Predictions of a model fitted to DFT (not calculations)

formula	space group	theory	remark	result
RhTe2/Bi2Se3 monolayer junction	-	ML-r2SCAN+rVV10 with HSE06 band edges	this method failed a lab check	electron Schottky barrier -0.38 eV
InAs0.8125P0.1875/GaSb on InP(110)	-	ML-HSE06 with spin–orbit coupling	this method failed a lab check	valence band offset (first layer relative to the second layer) -0.78 eV
SrInGaF6	P3m1	ML-r2SCAN	without LO-TO splitting	highest Γ-point phonon frequency 515 cm-1
Ti12Sn3Sb(112) slab	Pmmm	ML-r2SCAN	-	specific surface energy 1.69 J m-2